Machine-learning estimates, not calculations

We ran ML-estimated HSE06 on Ba incorporated on the Si sublattice next to the F interstitial in 4H-SiC (remark: shallow levels aren't counted) and found that its (2+/+) thermodynamic transition level below the conduction band edge is 2.94 eV.